Estimates for ideal, clean interfaces

1. rhombohedral PdCoO2(01-15)/fcc Al(111): surrogate r2SCAN+rVV10 ideal work of separation (W_sep) 4 J/m2
2. orthorhombic TiSi(001)/orthorhombic SrH2(100): surrogate r2SCAN+rVV10 (remark: this method failed a lab check: work of separation) ideal work of separation (W_sep) 1.5 J/m2
3. hcp Lu(10-10)/tetragonal LaOCl(001): surrogate r2SCAN+rVV10 (remark: this method failed a lab check: work of separation) ideal work of separation (W_sep) 0.7 J/m2
4. rhombohedral CrCl3(0001)/hexagonal perovskite Ba5Nb4O15(0001): surrogate r2SCAN+rVV10 ideal work of separation (W_sep) 0.4 J/m2
5. C15 HfMo2(111)/orthorhombic RuB2(100): surrogate r2SCAN+rVV10 ideal work of separation (W_sep) 5.6 J/m2
6. trigonal Ta2C(01-11)/cubic BaNbO3(100): surrogate r2SCAN+rVV10 ideal work of separation (W_sep) 2.6 J/m2
7. Pm-3m RuAl(110) on Fm-3m ZrN(100): surrogate r2SCAN+rVV10 ideal work of separation (W_sep) 2.9 J/m2
8. cubic SrHg(100)/monoclinic Zn2V2O7(021): surrogate r2SCAN+rVV10 (remark: this method failed a lab check: work of separation) ideal work of separation (W_sep) 2.3 J/m2
9. bcc Ra(110)/orthorhombic Ni2Ge(001): surrogate r2SCAN+rVV10 ideal work of separation (W_sep) 2.2 J/m2
10. hexagonal YCu5(11-21)/rhombohedral Sb(01-15): surrogate r2SCAN+rVV10 ideal work of separation (W_sep) 2 J/m2
11. orthorhombic Nb2B3(010)/hexagonal TaSi2(10-10): surrogate r2SCAN+rVV10 ideal work of separation (W_sep) 4 J/m2
12. Pnma LaLuO3(100) on Fd-3m ZnAl2O4(110): surrogate r2SCAN+rVV10 ideal work of separation (W_sep) 2.8 J/m2
13. Pbcn FeAl3Si2(001) on Fm-3m Pd(100): surrogate r2SCAN+rVV10 ideal work of separation (W_sep) 4.9 J/m2
14. hexagonal BN(0001)/TiSi2-type RuAl2(111): surrogate r2SCAN+rVV10 ideal work of separation (W_sep) 0.4 J/m2
15. rhombohedral KNdS2(0001)/cubic Rb2TeCl6(100): surrogate r2SCAN+rVV10 ideal work of separation (W_sep) 0.5 J/m2
16. Re(0001) on TiO2-ended BaTiO3(001) (cubic perovskite structure): surrogate r2SCAN+rVV10 (remark: this method failed a lab check: a work of adhesion's change between two substrates) separation work 2.1 J/m2
17. TiSi2(021) (Cmcm)/rhombohedral GeSb2Te4(0001): surrogate r2SCAN+rVV10 (remark: this method failed a lab check: work of separation) ideal work of separation (W_sep) 0.5 J/m2
18. cubic Mg2Sn(110)/monoclinic HfSe3(001): surrogate r2SCAN+rVV10 ideal work of separation (W_sep) 0.7 J/m2
19. tetragonal NbAs(001)/bcc Na(110): surrogate r2SCAN+rVV10 ideal work of separation (W_sep) 1.3 J/m2
20. MAX-phase Ti2GaN(0001)/cubic HoTl(110): surrogate r2SCAN+rVV10 ideal work of separation (W_sep) 3.2 J/m2
21. tetragonal ZrAl3(101)/cubic HfO2(110): surrogate r2SCAN+rVV10 (remark: this method failed a lab check: work of separation) ideal work of separation (W_sep) 1.6 J/m2
22. pyrochlore Bi2Ir2O7(100)/tetragonal Ti5Te4(110): surrogate r2SCAN+rVV10 ideal work of separation (W_sep) 1.6 J/m2
23. rhombohedral MoB2(10-11)/orthorhombic PtSi(100): surrogate r2SCAN+rVV10 ideal work of separation (W_sep) 3.8 J/m2
24. rhombohedral Sb2TeSe2(0001)/monoclinic As2Te3(001): surrogate r2SCAN+rVV10 ideal work of separation (W_sep) 0.3 J/m2
25. hexagonal Ho(10-10)/δ-Ni2Si(100): surrogate r2SCAN+rVV10 ideal work of separation (W_sep) 3.9 J/m2
26. Pbcn W2C(101) on P63/mmc Mg(10-11): surrogate r2SCAN+rVV10 ideal work of separation (W_sep) 3 J/m2
27. cubic ZrN(100)/cubic NaCl(100): surrogate r2SCAN+rVV10 (remark: this method failed a lab check: work of separation) ideal work of separation (W_sep) 0.4 J/m2
28. fcc Au(111)/hexagonal AlB2(10-11): surrogate r2SCAN+rVV10 ideal work of separation (W_sep) 2.3 J/m2
29. cubic ZnSe2(100)/cubic CdTe(100): surrogate r2SCAN+rVV10 ideal work of separation (W_sep) 0.5 J/m2
30. tetragonal TiGa3(001)/cubic HfRu(100): surrogate r2SCAN+rVV10 ideal work of separation (W_sep) 4.3 J/m2
31. Os(0001) in contact with Ta2C(0001) (anti-CdI2 type): surrogate r2SCAN+rVV10 (remark: this method has passed no lab check, and failed one on pairs that react) separation work 6.3 J/m2
32. Sb(0001) in contact with TaN-terminated Ta2N(10−11) (ε-Fe2N type): surrogate r2SCAN+rVV10 (remark: this method has passed no lab check, and failed one on pairs that react) separation work 1.5 J/m2